# ML estimates for materials that may not exist (not calculations)

We ran ML-DFT (r2SCAN) on Ti3Au/amorphous Al2O3 (remark: a learned potential made the glass; this method failed a lab check) and found that its Φ_m,eff is 3.84 eV. We ran ML-DFT (r2SCAN) on Mg3Mo/amorphous Al2O3 (remark: a learned potential made the glass; this method failed a lab check) and found that its Φ_m,eff is 3.41 eV. We ran ML-DFT (r2SCAN) on crystalline NbW/amorphous SiO2 (remark: a learned potential made the glass; this method failed a lab check) and found that its Φ_m,eff is 4.09 eV. When crystalline Au3Ni/amorphous HfO2 is calculated with ML-DFT (r2SCAN) (remark: a learned potential made the glass; this method failed a lab check), the Φ_m,eff is 4.96 eV. When crystalline Ir/amorphous HfSiO4 is calculated with ML-DFT (r2SCAN) (remark: a learned potential made the glass; this method failed a lab check), the Φ_m,eff is 5.41 eV. When largely disordered GaNi/amorphous HfO2, interfacial oxygen 4.5 nm⁻² is calculated with ML-DFT (r2SCAN) (remark: a learned potential made the glass; this method failed a lab check), the Φ_m,eff is 4.69 eV. When crystalline TiWC2 on amorphous SiO2 is calculated with ML-DFT (r2SCAN) (remark: a learned potential made the glass; this method failed a lab check), the Φ_m,eff is 4.09 eV. When crystalline Ba3NbN4/amorphous HfSiO4 is calculated with ML-DFT (r2SCAN) (remark: a learned potential made the glass; this method failed a lab check), the Φ_m,eff is 3.79 eV.